Estimates, from a fitted model

For each compound: ML-estimated band-gap energy [electron volts]; ML-estimated bulk modulus [GPa]
Mg2Sn2Sb2O11: 4.0 177
Fe2Ag6Br2O5: 1.6 69
LaTaTeO6: 4.1 92
Ca3As2ZnO9: 4.7 91
Zn3CoN3: 1.3 142
Mg0.21Cu0.79O: 1.3 119
CuCl1.9Br0.1: 2.2 15.6
Nd0.85Pr0.15SeF: 2.2 90
InAs0.63P0.37: 0.72 62
Na5GeP3: 1.6 29.7
Na3AlAs1.99P0.01: 1.4 29.6
KGaTe2 (C2/c, No. 15): 1.7 19.0
LiErCoSe3: 1.1 49.6
Bi2InTe4Cl: 0.61 33.6
Te0.7Se0.3: 0.71 19.3
Sn2SbS1.56Se0.44I3: 1.5 20.5